ML-r²SCAN predicts that ThTiSn5 (P4/mmm, No. 123) has an imaginary dielectric function ε2 (interband only) at 2 eV of 24.7.
ML-r²SCAN gives HfBi (P-6m2, No. 187) an imaginary dielectric function ε2 (interband only) at 2 eV of 20.1.